compound  space group  theory  ν
K₂Nd₄O₇  P1̄  ML-r²SCAN  0.31